Neural-network predictions for known or invented materials (not first-principles results)

We ran ML-r²SCAN on a neutral vacant zinc site in Zr2NiZn [P4/mmm] (Zn-rich growth conditions) and found that its formation energy is 1.67 eV. When a neutral vacant uranium site in Ti12UPr3 [P4/mmm] (U-rich growth conditions) is calculated with ML-r²SCAN, the formation energy is 2.05 eV. We ran ML-r2SCAN+U on a neutral vacant oxygen site in Co4Cu3O12 [Im-3] (O-rich growth conditions) and found that its formation energy is 0.93 eV. When a neutral vacant selenium site in Cd9BeY6Se19 [P1] (Se-rich growth conditions) is calculated with ML-r2SCAN+rVV10, the formation energy is 2.60 eV. We ran ML-r²SCAN on a neutral vacant tellurium site in BiTeO3Cl [Pnma] (Te-rich growth conditions) and found that its formation energy is 5.62 eV. When a neutral vacant oxygen site in HfO2 (hafnium oxide) [Pbca] (O-rich growth conditions) is calculated with ML-r²SCAN, the formation energy is 6.58 eV. We ran ML-r²SCAN on a neutral vacant manganese site in W3MnMgN5 [R3m] (Mn-rich growth conditions) and found that its formation energy is 0.73 eV. We ran ML-r2SCAN+rVV10 on a neutral vacant sulfur site in GaBeSbS [R3m] (S-rich growth conditions) and found that its formation energy is 4.06 eV. We ran ML-r²SCAN on a neutral vacant manganese site in Mn2Te3 [P6_3/mcm] (Mn-rich growth conditions) and found that its formation energy is 1.53 eV. We ran ML-r²SCAN on a neutral O vacancy in PmScGa14O24 [P-1] (O-rich) and found that its formation energy is 4.57 eV. When a neutral vacant scandium site in Au6ZrSc [Pnma] (Sc-rich growth conditions) is calculated with ML-r²SCAN, the formation energy is 3.05 eV. When a neutral N vacancy in Sc5HfTi2N8 [P2/m] (N-rich) is calculated with ML-r²SCAN, the formation energy is 3.90 eV. We ran ML-r²SCAN on a neutral vacant oxygen site in Sr2Ge7O16 [R-3] (O-rich growth conditions) and found that its formation energy is 4.23 eV. When a neutral O vacancy in Ba2MnWO6 [Fm-3m] (O-rich) is calculated with ML-r2SCAN+U, the formation energy is 5.91 eV. We ran ML-r²SCAN on a neutral vacant nitrogen site in TiHfRbN3 [Cmcm] (N-rich growth conditions) and found that its formation energy is 3.40 eV. When a neutral vacant germanium site in CrAlRbGe2O9 [P-1] (Ge-rich growth conditions) is calculated with ML-r2SCAN+rVV10, the formation energy is 8.55 eV. When a neutral vacant selenium site in Cd2BaRb2Se4 [C2/m] (Se-rich growth conditions) is calculated with ML-r2SCAN+rVV10, the formation energy is 2.79 eV. When a neutral vacant zinc site in ZnPt3Ru2 [P4/mmm] (Zn-rich growth conditions) is calculated with ML-r²SCAN, the formation energy is 1.72 eV. When a neutral vacant arsenic site in AsS (arsenic monosulfide) [Fm-3m] (As-rich growth conditions) is calculated with ML-r2SCAN+rVV10, the formation energy is -0.51 eV. When a neutral vacant strontium site in Ag2Sr3Sb4 [C2/m] (Sr-rich growth conditions) is calculated with ML-r²SCAN, the formation energy is 3.34 eV. We ran ML-r²SCAN on a neutral F vacancy in SiPF [P3m1] (F-rich) and found that its formation energy is 4.71 eV. We ran ML-r²SCAN on a neutral Mg vacancy in MgNb2O6 [Pnma] (Mg-rich) and found that its formation energy is 9.69 eV. We ran ML-r²SCAN on a neutral vacant oxygen site in FeTe3O7Br [P2_1/c] (O-rich growth conditions) and found that its formation energy is 2.63 eV. We ran ML-r²SCAN on a neutral vacant bromine site in PdBe2Br6 [C2/m] (Br-rich growth conditions) and found that its formation energy is 2.33 eV. When a neutral vacant scandium site in AlCu2Sc3 [P4/mmm] (Sc-rich growth conditions) is calculated with ML-r²SCAN, the formation energy is 1.95 eV. When a neutral vacant oxygen site in PdZr3BaS9O2 [P-1] (O-rich growth conditions) is calculated with ML-r2SCANh, the formation energy is 5.19 eV. When a neutral vacant nitrogen site in HfSc3MgN5 [Cm] (N-rich growth conditions) is calculated with ML-r²SCAN, the formation energy is 3.24 eV. When a neutral vacant oxygen site in MoNbSr2O6 [P4/mcc] (O-rich growth conditions) is calculated with ML-r2SCAN+rVV10, the formation energy is 5.91 eV. When a neutral vacant vanadium site in V2O5 (vanadium pentoxide) [Pmmn] (V-rich growth conditions) is calculated with ML-r2SCAN+U, the formation energy is 11.27 eV. When a neutral vacant sulfur site in MoNaS2 [P-1] (S-rich growth conditions) is calculated with ML-r²SCAN, the formation energy is 3.46 eV. When a neutral Si vacancy in W2Fe5SiB2 [P4/mbm] (Si-rich) is calculated with ML-r²SCAN, the formation energy is 2.71 eV. We ran ML-r²SCAN on a neutral N vacancy in LaMg2NbN4 [Pmn21] (N-rich) and found that its formation energy is 3.96 eV.